Estimates, from a fitted model

Columns: ML-estimated phonon thermal conductivity [W/m·K]; ML-estimated formation enthalpy [eV/atom]
PbSb4S7: 0.9 -0.32
Pr₀.₉Co₀.₈Fe₃.₂Sb₁₂: 1.2 -0.21
Yb2MnSi2: 5.0 -0.63
Ag2HgGeS4: 0.35 -0.30
CdSb₂Sn: 2.7 -0.05
AlTe (aluminum monotelluride): 4.8 -0.52
Ce0.91Fe3.7Os0.3Sb11.97: 1.5 -0.23
Ho₅NiPb₃: 2.5 -0.68
Bi₅ClO₇: 1.1 -1.26
Cd₂Sb₂Zn: 0.70 -0.09
CePr3Co8P8: 5.6 -1.01
GaIn₂P₃: 32 -0.40
Ru0.2Rh0.8Ga3 [P42/mnm]: 1.3 -0.45
CoPdSb₆: 2.4 -0.21
Nb₅S₈Tl: 3.7 -1.17
Mg2TaAl: 6.5 -0.08